ML estimates for real and hypothetical materials (not simulated directly)

1. zinc silicon phosphide (I4̄2d), arsenic substituting for silicon, in the growth limit that most favours this defect: ML-r²SCAN with HSE06 band edges (remark: further charges may be stable) formation energy with Fermi level at valence band top (charge +1) -0.03 eV
2. Cu₃Cr₄TiO₁₂ (copper chromium titanium oxide) (Im3̄): ML-r²SCAN+U spin polarisation at Fermi level 99 %
3. Co₃Al₃MgCa₂Si₂ (I4̄): ML-r2SCAN resistivity times mean free path along worst axis 41.7 ×10⁻¹⁶ Ω m²
4. RbNaY2Be4F16 (R32): ML-r²SCAN shifted to the HSE06 gap refractive index at 589 nm (across c) 1.38
5. Rb₃AmAs₂O₈ (P3̄m1): ML-r2SCAN hole mass (in the ab plane) 18.7 m_e
6. NaBaSb (F-43m): ML-r2SCAN magnetic moment 0.000 μB/atom
7. La₃Zn₄Sb₂ (lanthanum zinc antimonide) (C2/m): ML-r2SCAN universal anisotropy index 0.40
8. MgRuO₄ (magnesium ruthenium oxide) (I4₁md): ML-r2SCAN lead of parallel spins over the best other order -15 meV per magnetic atom
9. Sr6Ca2La4CoIr3 (Immm): ML-r2SCAN magnetisation 0.013 T
10. AlFe₂YBa₂O₇ (Ima2): ML-r²SCAN+U and HSE06 electronic polarisability 22.0 Å³ per formula unit
11. IN₃ (I4/mcm): ML-r²SCAN shifted to the HSE06 gap estimated onset above band gap 0.257 eV
12. BaCaCd2Si2 (P-3m1): ML-r²SCAN+rVV10 isochoric specific heat at 298 K 0.313 J/(g K)
13. CaInPd2Rh (Fm-3m): ML-r2SCAN longitudinal sound speed 4.32 km/s
14. CaCu2O3 (Cmmm): ML-r2SCAN hole mass (along c) 8.4 m_e
15. Ba₂CuGa₃Sn₄ intermetallic (P4̄m2): ML-r2SCAN spin polarisation of current 0 %
16. Hg0.25Cd0.6875Mg0.0625Te/In0.875Al0.125Sb on Hg0.5Zn0.5Te(110): ML-HSE06 + SOC estimated first layer's gap 0.91 eV